Estimates, from a fitted model

For each compound: ML-estimated Debye characteristic temperature [K]; ML-estimated highest optical mode frequency [cm⁻¹]; ML-estimated atomic volume [Å³]
Sr$_{2}$MnCa$_{2}$P$_{2}$O$_{2}$: 320 500 20
Dy0.3Tm0.7Al2: 380 320 19.9
Ta$_{1.48}$Ru$_{0.52}$: 320 250 16.7
TlRe$_{2}$O$_{6}$: 290 790 13.9
RbTmCr6Mo6O23: 520 790 11.1
monoclinic K$_{2}$AlGe$_{2}$ (#14): 220 390 29
tetragonal SmMn$_{2}$Ge$_{1.84}$Si$_{0.16}$ (#139): 350 310 17.8
Sr2CuS0.46W0.54O6: 370 1000 12.7
Mg$_{4}$Si$_{7}$As$_{6}$: 380 450 22
Ir$_{8}$S$_{41}$: 260 490 20
ZnN2O10: 250 1700 15.2
GdRu$_{2}$Al$_{2}$: 310 360 17.5
Cd2InCuS4: 240 320 23
Ag$_{5}$Ca$_{2}$Se$_{6}$: 180 210 23
HoAl$_{4}$V$_{2}$: 500 380 16.7
TbCo0.074Ni0.666Bi1.9: 180 180 24
Ho$_{3}$Mg$_{2}$: 210 200 28
LaAl$_{4}$Ga$_{2}$Ir: 350 370 18.7
Al$_{9}$Fe$_{3}$Ge: 520 400 14.4
ScFeO4: 580 760 10.6
YNi$_{6}$Sn$_{6}$: 330 270 17.3
Zn5In2Ta: 270 210 17.2
AuGaO$_{2}$: 360 690 12.2
Sr$_{15}$Sn$_{4}$: 170 120 43